Surrogate-model predictions

{"compound": "monoclinic HfO2", "space_group": "P21/c", "system": "Re on Hf's site next to Sc on Hf's site", "method": "ML-HSE06", "energy released by the reaction Re_Hf(+3) + Sc_Hf(-1) → Re_Hf–Sc_Hf(+2) [eV]": 0.76}